compound & symmetry & case & method & remark & result \\
\hline
amorphous Si63La31Sr6 oxynitride with 58% N & - & - & ML-r2SCAN+rVV10 & a learned potential made the glass & Young modulus 113 GPa \\
CdSnSbP & Cc, no. 9 & tellurium-for-antimony substitution & ML-HSE06 & further charges may be stable & (0/-1) CTL above the VBM 0.78 eV \\
PdPt12Zn3 & P4/mmm & (100) surface & ML-r2SCAN & - & surface energy γ 1.87 J/m^2 \\
Bi$_{2}$MnSi & Fm$\bar{3}$m, no. 225 & (110) slab & ML-r2SCAN & - & energy of nitrogen adsorption with the regularized-restored SCAN (r²SCAN) functional -0.02 eV \\
Na$_{8}$MgSb$_{2}$O$_{10}$ & P$\bar{1}$, no. 2 & (001) slab & ML-r2SCAN & - & VBM depth below vacuum 3.70 eV \\
LaY$_{2}$I$_{2}$Br$_{4}$Cl$_{3}$ & R3, no. 146 & - & ML-r2SCAN+rVV10 & - & average electron effective mass 15.3 m0 \\
Mg$_{3}$Rh$_{4}$Si & I4/mmm, no. 139 & - & ML-r2SCAN & - & shear elastic modulus 88 GPa \\
Ra2P2S6 & P-3m1 & - & ML-DD-r2SCANH with spin-orbit coupling & - & estimated bandgap energy 3.96 eV \\
Nb$_{2}$WCoB$_{3}$ & Cmcm, no. 63 & - & ML-r2SCAN & - & estimated bandgap energy 0.00 eV \\
CuSbS$_{3}$ & R$\bar{3}$, no. 148 & bromine-for-sulfur substitution & ML-HSE06 & further charges may be stable & (0/-1) CTL above the VBM 0.90 eV \\
Sr$_{0.5}$Ca$_{0.5}$Zr$_{0.75}$Sn$_{0.25}$O$_{3}$/Ba$_{0.5}$Sr$_{0.5}$Zr$_{0.75}$Sn$_{0.25}$O$_{3}$ heterojunction, pseudomorphic on BaSn$_{0.5}$Ti$_{0.5}$O$_{3}$(001) & - & - & an ML model of a dielectric-dependent hybrid + SOC & this method failed a lab check & CBO (second layer − the first layer) -0.27 eV \\
C$_{15}$H$_{15}$NO & P$\bar{4}$2c, no. 112 & - & ML-r2SCAN & - & average electron effective mass 5.2 m0 \\
CsAu(SO$_{4}$)$_{2}$ & C2/m, no. 12 & - & ML-HSE06 & - & electronic contribution to the dielectric constant 2.80 \\
RbHf2P3 & P-3m1 & - & ML-HSE06 & - & estimated bandgap energy 0.14 eV \\
glassy ZrO$_{2}$-TiO$_{2}$-HfO$_{2}$ (30 mol% TiO$_{2}$ and 13 mol% HfO$_{2}$, balance ZrO$_{2}$) & - & - & ML-r2SCAN+rVV10 & a learned potential made the glass & Young modulus 137 GPa \\
Ca5P5Pd2Pt3 & P213 & Pt and P on each other's sites, charge: 0 & ML-r2SCAN & - & antisite pair formation energy (nearby sites) 1.66 eV \\